1. amorphous Si40Co36P24 oxide: ML-r2SCAN+rVV10 (remark: a learned potential made the glass) density 3.0 g/cm3
2. amorphous Si13Bi12Se75: ML-r2SCAN+rVV10 (remark: a learned potential made the glass) density 4.4 g/cm3
3. glassy La0.79Al0.12Hf0.05Zr0.04O1.545: ML-r2SCAN+rVV10 (remark: a learned potential made the glass) density 6.1 g/cm3
4. glassy PbO: ML-r2SCAN+rVV10 (remark: a learned potential made the glass) density 8.0 g/cm3
5. glassy Ge0.71Pb0.29O1.71: ML-r2SCAN+rVV10 (remark: a learned potential made the glass) density 5.4 g/cm3
6. melt-quenched amorphous Al13La63Nb24: ML-r²SCAN (remark: a learned potential made the glass) density 6.3 g/cm3
7. glassy Si0.58B0.23Ge0.11Li0.08O1.765: ML-r2SCAN+rVV10 (remark: a learned potential made the glass) density 2.4 g/cm3
8. amorphous As45Sb21Se34: ML-r2SCAN+rVV10 (remark: a learned potential made the glass) density 5.0 g/cm3
9. amorphous Si39Ta35Cu26 oxide: ML-r2SCAN+rVV10 (remark: a learned potential made the glass) density 5.0 g/cm3
10. glassy La25P48Sb27: ML-r2SCAN+rVV10 (remark: a learned potential made the glass) density 5.3 g/cm3
11. glassy Nb0.35Zn0.28Sn0.24Si0.13O1.895: ML-r2SCAN+rVV10 (remark: a learned potential made the glass) density 5.0 g/cm3
12. melt-quenched amorphous Co11Fe66Zr23: ML-r²SCAN (remark: a learned potential made the glass) density 7.5 g/cm3
13. glassy Hf0.76La0.12Y0.08Al0.04O1.88: ML-r2SCAN+rVV10 (remark: a learned potential made the glass) density 8.5 g/cm3
14. glassy Hf0.51P0.49OxNy (N/(N+O) = 0.05): ML-r2SCAN+rVV10 (remark: a learned potential made the glass) density 5.6 g/cm3
15. glassy Ge48Se16Si21Te15: ML-r2SCAN+rVV10 (remark: a learned potential made the glass) density 4.6 g/cm3
16. glassy Sn0.56Zr0.32Ga0.12O1.94: ML-r2SCAN+rVV10 (remark: a learned potential made the glass) density 6.1 g/cm3